# Surrogate-model predictions for materials that may not exist (not calculations)

We ran ML-r2SCAN+rVV10 on orthorhombic SnGe3Te4 [Pmn2_1, #31] and found that its electron effective mass me* along the c direction is 0.46 m0.
When CaSnTe2 [P4/nmm] is calculated with ML-r2SCAN+rVV10, the electron effective mass me* along the c direction is 3.4 m0.